Surrogate-model predictions

crystal & theory & work of separation per unit area [J/m^2] \\
\hline
ζ-Fe2N-type W2C(010) deposited on cubic TbHg(110) & ML-estimated r2SCAN+rVV10 & 3.6 \\
orthorhombic Cu3Sn(100) deposited on delafossite PtCoO2(0001) & ML-estimated r2SCAN+rVV10 & 4.98 \\